A fitted model's guesses (not simulated directly).

When Ca$_2$ZrO$_4$ [Pbam] is calculated with ML-HSE06, the ion-clamped dielectric constant is 3.6.
We ran ML-r²SCAN on Tb$_{10}$Mg$_3$Si$_3$S$_{24}$ [R$\bar{3}$m] and found that its high-frequency dielectric constant ε$_∞$ (r2SCAN) is 6.0.
We ran ML-HSE06 on MnSc$_2$CrO$_6$ [P2$_1$/c] and found that its ion-clamped dielectric constant is 4.9.
We ran ML-HSE06 on Cs$_2$Se$_3$ [Cmc2$_1$] and found that its ion-clamped dielectric constant is 4.4.
When Cs$_5$AuI$_4$ [I4/m] is calculated with ML-r2SCAN and r2SCAN+rVV10, the ion-clamped dielectric constant is 3.0.
When La$_{16}$Bi$_{15}$ScO$_{48}$ [R3] is calculated with ML-HSE06, the ion-clamped dielectric constant is 4.7.
We ran ML-r²SCAN on SrSi(BO$_3$)$_2$ [Ibam] and found that its ion-clamped dielectric constant is 2.7.
We ran ML-r²SCAN on Ce$_2$Y$_4$Hg$_3$Te$_{12}$ [P2/m] and found that its high-frequency dielectric constant ε$_∞$ (r2SCAN) is 9.
We ran ML-r²SCAN on SrZnCuB2O6 [R3] and found that its ion-clamped dielectric constant is 3.4.
When SrBON [P2$_1$/c] is calculated with ML-PBE0, the ion-clamped dielectric constant is 3.3.
When K$_2$CoTe$_2$ [Ibam] is calculated with ML-HSE06, the ion-clamped dielectric constant is 4.6.
We ran ML-r2SCAN and r2SCAN+rVV10 on RaAu$_2$SnS$_4$ [Pban] and found that its ion-clamped dielectric constant is 5.9.
When ReSSe [F-43m] is calculated with ML-HSE06, on the structure from r2SCAN+rVV10, the ε$_∞$ (HSE06) is 12.
When CuSi6F5 [Cmcm] is calculated with ML-HSE06, the ion-clamped dielectric constant is 5.0.
We ran ML-r2SCAN and r2SCAN+rVV10 on Rb2MgTl2I3Br3 [P-3m1] and found that its ion-clamped dielectric constant is 3.5.
We ran ML-r²SCAN on ScAlCS [P$\bar{1}$] and found that its ion-clamped dielectric constant is 9.